Q: What does ML-r2SCAN+U and HSE06 give for farringtonite-type MgCo2(PO4)2?
A: The frequency of the strongest IR mode is 1025 cm⁻¹.

Task: estimate the ML-r2SCAN+U+rVV10 and HSE06 result for rhombohedral rhodium oxyhydroxide in No. 160.
Answer: frequency of the strongest IR mode 2313 cm⁻¹